crystal & theory & remark & threshold shift [V] \\
\hline
amorphous SiO$_2$/HfO$_2$ with a mixed-oxide dipole layer (75% Dy, 25% Ta) & ML-r²SCAN & a learned potential made the glass; this method failed a lab check; the HfO2 is largely crystalline & -0.268 \\
amorphous SiO2/HfO2 with an oxide layer of 50% B and 50% Sn & ML-r²SCAN & a learned potential made the glass; this method failed a lab check; the HfO2 is largely crystalline & -0.084 \\
amorphous SiO2/HfO2 with an oxide layer of 75% Sr and 25% Ta & ML-r²SCAN & a learned potential made the glass; this method failed a lab check; the HfO2 is largely crystalline & -0.932 \\
a-SiO$_2$/a-HfO$_2$ (oxide layer: 50% Bi + 50% Lu, 10.9×10¹⁴ cations/cm²) & ML-r²SCAN & a learned potential made the glass; this method failed a lab check; the HfO2 is largely crystalline & -0.510 \\
a-SiO$_2$/a-HfO$_2$ (oxide layer: 50% In + 50% Gd, 3.6×10¹⁴ cations/cm²) & ML-r²SCAN & a learned potential made the glass; this method failed a lab check; the HfO2 is largely crystalline & -0.289 \\
amorphous SiO$_2$/HfO$_2$ with a mixed-oxide dipole layer (50% Tm, 50% Ti) & ML-r²SCAN & a learned potential made the glass; this method failed a lab check; the HfO2 is largely crystalline & -0.104 \\
amorphous SiO2/HfO2 with an oxide layer of 75% V and 25% Dy & ML-r²SCAN & a learned potential made the glass; this method failed a lab check; the HfO2 is largely crystalline & -0.215 \\
stack with Ac oxide between amorphous SiO$_2$ and amorphous HfO$_2$ & ML-r²SCAN & a learned potential made the glass; this method failed a lab check; the HfO2 is largely crystalline & -0.599 \\
amorphous SiO2/HfO2 with an oxide layer of Th & ML-r²SCAN & a learned potential made the glass; this method failed a lab check; the HfO2 is largely crystalline & -0.413 \\
amorphous SiO2/HfO2 with an oxide layer of 75% Sr and 25% Dy & ML-r²SCAN & a learned potential made the glass; this method failed a lab check; the HfO2 is largely crystalline & -1.004 \\
amorphous SiO$_2$/HfO$_2$ with a mixed-oxide dipole layer (50% Sr, 50% Nd) & ML-r²SCAN & a learned potential made the glass; this method failed a lab check; the HfO2 is largely crystalline & -0.921 \\
amorphous SiO$_2$/HfO$_2$ with a mixed-oxide dipole layer (75% Ta, 25% Pr) & ML-r²SCAN & a learned potential made the glass; this method failed a lab check; the HfO2 is largely crystalline & -0.241 \\
amorphous SiO$_2$/HfO$_2$ with a mixed-oxide dipole layer (50% B, 50% Eu) & ML-r²SCAN & a learned potential made the glass; this method failed a lab check; the HfO2 is largely crystalline & -0.340 \\
amorphous SiO2/HfO2 with an oxide layer of 75% Zr and 25% Mg & ML-r²SCAN & a learned potential made the glass; this method failed a lab check; the HfO2 is largely crystalline & -0.137 \\
amorphous SiO$_2$/HfO$_2$ with a mixed-oxide dipole layer (75% Li, 25% Th) & ML-r²SCAN & a learned potential made the glass; this method failed a lab check; the HfO2 is largely crystalline & -0.838 \\
amorphous SiO$_2$/HfO$_2$ with a mixed-oxide dipole layer (75% W, 25% Ba) & ML-r²SCAN & a learned potential made the glass; this method failed a lab check; the HfO2 is largely crystalline & -0.631 \\
amorphous SiO$_2$/HfO$_2$ with a mixed-oxide dipole layer (75% P, 25% Lu) & ML-r²SCAN & a learned potential made the glass; this method failed a lab check; the HfO2 is largely crystalline & -0.378 \\
amorphous SiO$_2$/HfO$_2$ with a mixed-oxide dipole layer (75% V, 25% Lu) & ML-r²SCAN & a learned potential made the glass; this method failed a lab check; the HfO2 is largely crystalline & -0.147 \\
amorphous SiO$_2$/HfO$_2$ with a mixed-oxide dipole layer (75% Ca, 25% Li) & ML-r²SCAN & a learned potential made the glass; this method failed a lab check; the HfO2 is largely crystalline & -0.874 \\
amorphous SiO$_2$/HfO$_2$ with a mixed-oxide dipole layer (75% Ga, 25% Nd) & ML-r²SCAN & a learned potential made the glass; this method failed a lab check; the HfO2 is largely crystalline & -0.122 \\
amorphous SiO$_2$/HfO$_2$ with a mixed-oxide dipole layer (75% Ga, 25% Sm) & ML-r²SCAN & a learned potential made the glass; this method failed a lab check; the HfO2 is largely crystalline & -0.084 \\
amorphous SiO2/HfO2 with an oxide layer of 75% W and 25% Dy & ML-r²SCAN & a learned potential made the glass; this method failed a lab check; the HfO2 is largely crystalline & -0.201 \\
amorphous SiO$_2$/HfO$_2$ with a mixed-oxide dipole layer (75% Ga, 25% P) & ML-r²SCAN & a learned potential made the glass; this method failed a lab check; the HfO2 is largely crystalline & -0.002 \\
amorphous SiO$_2$/HfO$_2$ with a mixed-oxide dipole layer (75% Pr, 25% Ac) & ML-r²SCAN & a learned potential made the glass; this method failed a lab check; the HfO2 is largely crystalline & -0.617 \\